These calculated values have been blurred a little, so none is exact

Crystal & System & Theory & Result \\
\hline
zinc-blende GaAs & substitutional O on the As site adjacent to Zn substituting for Ga & approximate HSE06 & binding energy when E_F lies at mid-gap 0.84 eV \\
polar orthorhombic HfO2 & complex of C on the O site and Sr on the Hf site & approximate HSE06 & binding energy associated with C_O(+3) + Sr_Hf(-2) → C_O–Sr_Hf(+1) 1.97 eV \\